| Formula | Functional | Remark | Result |
|---|---|---|---|
| Pb(001) on Zr-ended CaZrO3(010) (orthorhombic perovskite structure) | ML-r2SCAN+rVV10 | this method failed a lab check | W_sep 0.53 J/m² |
| Si0.8In0.2O1.9/InP interface | ML-r2SCAN with hybrid band edges | a learned potential made the glass; this method failed a lab check | conduction band step from the semiconductor to the insulator 2.45 eV |